Machine-learning estimates for materials that may not exist

P3121 Te(10-10) on I41/a NbO2(100) was studied in ML-r2SCAN+rVV10 with HSE06 band edges, where its valence offset (film less substrate) equals 0.7 eV.
Within ML-r²SCAN, the (100) facet of orthorhombic Co2 Fe1 N1 Sc1 [Cmcm, orthorhombic] is found to have a work function of 4.1 eV.